According to ML-r2SCAN+U shifted to the HSE06 gap, tetragonal Sr2CoNbO6 in P4/mmm, #123 has a refractive index at long wavelengths of 2.27.
At the ML-r2SCAN shifted to the HSE06 gap level, trigonal Cs7RbPo2Te10 in P3, #143 shows a refractive index at long wavelengths of 2.63.
According to ML-r2SCAN+rVV10 shifted to the HSE06 gap, rhombohedral Nb3Ag2Br9Cl7 in R3c, #161 has a refractive index at long wavelengths of 2.35.
At the ML-r2SCAN shifted to the HSE06 gap level, Li2Cu2TiS4 in I-42m shows a refractive index at long wavelengths of 2.39.
According to ML-r2SCAN+U+rVV10 shifted to the HSE06 gap, triclinic RbVBr3 in P1, #1 has a refractive index at long wavelengths of 1.81.
According to ML-r2SCAN shifted to the HSE06 gap, tetragonal LiSnAcO6 in P4_2nm, #102 has a refractive index at long wavelengths of 1.92.
At the ML-r2SCAN+rVV10 shifted to the HSE06 gap level, orthorhombic C12H12GdNaO12 in C222_1, #20 shows a refractive index at long wavelengths of 1.68.
According to ML-r2SCAN+rVV10 shifted to the HSE06 gap, Pb2YPaS6 in R3 has a refractive index at long wavelengths of 2.65.
At the ML-r2SCAN+rVV10 shifted to the HSE06 gap level, monoclinic TaTlSe4 in Cm, #8 shows a refractive index at long wavelengths of 3.32.
According to ML-r2SCAN shifted to the HSE06 gap, Cu2(SeH)3Cl in C2/m has a refractive index at long wavelengths of 2.64.
According to ML-r2SCAN shifted to the HSE06 gap, triclinic LaSb3O9 in P-1, #2 has a refractive index at long wavelengths of 1.92.
According to ML-r2SCAN+rVV10 shifted to the HSE06 gap, monoclinic Bi3O2F5 in P2/c, #13 has a refractive index at long wavelengths of 1.97.